Surrogate-model predictions

* rhombohedral perovskite lanthanum aluminium oxide, Ga–In defect pair (GaAl–InLa): ML-predicted DFT-HSE06 binding energy (positive if they attract) (Ga_Al(+1) + In_La(+1) → Ga_Al–In_La(+2)) 0.13 eV